Surrogate-model predictions

Compound, Theory, Remark, Work of separation (WoS) [J/m2]
C2/m TiO (001)/P63/mmc Dy (0001) interface, ML-predicted r2SCAN+rVV10, -, 2.9
Fm-3m Rh(100) on Pm-3m YPd3(100), ML-predicted r2SCAN+rVV10, -, 4
Pbam Ti9Se2 (100)/P-3m1 Pr2O2S (0001) interface, ML-predicted r2SCAN+rVV10, this method failed a lab check: work of separation, 1.8
P4/nmm InBi (001)/P4/nmm SmSF (001) interface, ML-predicted r2SCAN+rVV10, this method failed a lab check: work of separation, 0.2